Machine-learning estimates, not calculations

- monoclinic zirconium(IV) oxide, Mo diffusing interstitially, q = 0: ML-HSE06 migration barrier 2.58 eV
- α-quartz germanium(IV) oxide, B diffusing interstitially, q = -1: ML-HSE06 migration barrier 2.23 eV